Predictions of a model fitted to DFT for possibly hypothetical materials.

| formula | symmetry | functional | result |
|---|---|---|---|
| HgAs₂ | C2/m | ML-DFT-r2SCAN | plasma frequency 2.83 eV |
| La₂Ta₄Ti₂Nb₃Ir₄W₅ | P4mm | ML-DFT-r2SCAN | plasma frequency 3.76 eV |
| Sc2Pt2Au | P4/mbm | ML-DFT-r2SCAN | plasma frequency 4.51 eV |
| Fe₃Ir | P6̄m2 | ML-DFT-r2SCAN | plasma frequency 4.73 eV |
| HfTiFeCo | F4̄3m | ML-DFT-r2SCAN | plasma frequency 4.43 eV |
| Ba2MgPd3Zn4 | P-4m2 | ML-DFT-r2SCAN | plasma frequency 4.16 eV |
| Ca4NTe2 | I4/mmm | ML-r2SCAN+rVV10 | plasma frequency 2.59 eV |
| ZrRh7 | Fm-3m | ML-DFT-r2SCAN | plasma energy in r2SCAN 6.73 eV |